{"compound": "monoclinic Zn", "space_group": "C2/m", "system": "Al at infinite dilution", "method": "ML-r2SCAN+rVV10", "enthalpy of dissolution of the solute from its elemental form [eV]": 0.16}
{"compound": "a-W16.9Hf5.2Ti4.3Si2.3O65.6N5.7", "method": "ML-r2SCAN+rVV10", "remark": "a learned potential made the glass", "gravimetric density [g cm⁻³]": 5.84}